Surrogate-model predictions

Within ML-r2SCAN+rVV10, the VB2(10-11) (P6/mmm)/ScAlN2(100) (Pmc21) [wurtzite (11-20)] interface (remark: this method failed a lab check: work of separation) is found to have an interface separation energy of 1.8 J m-2.

the LaRh2(111) (Fd-3m)/ScN(100) (Fm-3m) interface was studied in ML-r2SCAN+rVV10 (remark: this method failed a lab check: work of separation), where its interface separation energy equals 1.7 J m-2.

Within ML-r2SCAN+rVV10, the NdZn(100) (Pm-3m)/LaCu2(0001) (P6/mmm) interface is found to have an interface separation energy of 2.7 J m-2.

Within ML-r2SCAN+rVV10, Fm-3m Ni(100) on Fm-3m PbS(100) (remark: this method failed a lab check: work of separation) is found to have an interface separation energy of 2 J m-2.

the MoO2(10-1) (P21/c)/Rb2O(111) (Fm-3m) interface was studied in ML-r2SCAN+rVV10 (remark: this method failed a lab check: work of separation), where its interface separation energy equals 0.8 J m-2.

the NbPd3(001) (I4/mmm)/ZnGa2Se4(100) (I-4) interface was studied in ML-r2SCAN+rVV10 (remark: this method failed a lab check: work of separation), where its interface separation energy equals 2.1 J m-2.

Within ML-r2SCAN+rVV10, the NbB(001) (Cmcm)/Hf3AlN(001) (Cmcm) interface is found to have an interface separation energy of 3.9 J m-2.

P63/mmc Ti3Al(0001) on R-3c CaCO3(10-11) was studied in ML-r2SCAN+rVV10 (remark: this method failed a lab check: work of separation), where its interface separation energy equals 0.8 J m-2.

the NaInSe2(10-14) (R-3m)/SrHfO3(001) (Pnma) interface was studied in ML-r2SCAN+rVV10, where its interface separation energy equals 0.7 J m-2.

the Hf(10-10) (P63/mmc)/LaSb(100) (Fm-3m) interface was studied in ML-r2SCAN+rVV10, where its interface separation energy equals 2 J m-2.

Within ML-r2SCAN+rVV10, the Ca4Al6O13(100) (I-43m)/ZnTe(100) (F-43m) interface is found to have an interface separation energy of 0.7 J m-2.

the BaPd(010) (Cmcm)/ErMg(110) (Pm-3m) interface was studied in ML-r2SCAN+rVV10, where its interface separation energy equals 1.2 J m-2.

the Na3OCl(110) (Pm-3m)/CuInTe2(103) (I-42d) interface was studied in ML-r2SCAN+rVV10, where its interface separation energy equals 0.7 J m-2.

the CuAu(101) (P4/mmm)/CsPbBr3(100) (Pm-3m) interface was studied in ML-r2SCAN+rVV10 (remark: this method failed a lab check: work of separation), where its interface separation energy equals 0.7 J m-2.

Within ML-r2SCAN+rVV10, the PdTe2(0001) (P-3m1)/Bi2O2S(021) (Pnnm) interface (remark: this method failed a lab check: work of separation) is found to have an interface separation energy of 0.4 J m-2.

the Mg2GeO4(110) (Fd-3m)/RbGeI3(110) (Pm-3m) interface was studied in ML-r2SCAN+rVV10, where its interface separation energy equals 0.9 J m-2.

Within ML-r2SCAN+rVV10, the HoRh(110) (Pm-3m)/V3Sb(100) (Pm-3n) interface is found to have an interface separation energy of 3.4 J m-2.

Within ML-r2SCAN+rVV10, the MnPt(110) (P4/mmm)/Ag3Sn(001) (Pmmn) interface is found to have an interface separation energy of 2.4 J m-2.

Within ML-r2SCAN+rVV10, the W(110) (Im-3m)/ScSb(100) (Fm-3m) interface is found to have an interface separation energy of 2.7 J m-2.